Estimates for ideal, clean interfaces

Task: estimate the estimated r2SCAN+rVV10 result for P-3m1 Tm2O2S(0001) on R-3m B(10-11).
Answer: work of separation 2.6 J/m²

Q: What does estimated r2SCAN+rVV10 give for GeSe (100) [Pnma] on BaCl2 (001) [Pnma]?
A: The work of separation is 0.3 J/m².

Q: What does estimated r2SCAN+rVV10 give for V2GaC (0001) [P6_3/mmc] on Ag (110) [Fm-3m]?
A: The work of separation is 3 J/m².

Task: estimate the estimated r2SCAN+rVV10 result for PdCu3 (100) [Pm-3m] on Bi2Se3 (0001) [R-3m] (remark: this method failed a lab check: work of separation).
Answer: work of separation 1.2 J/m²